Rough figures, taken from calculations and perturbed at random

approximate r²SCAN run on β-gallium(III) oxide (C2/m), Ti_i diffusion, q=+4 finished: Em along [0 0 1] = 0.73 eV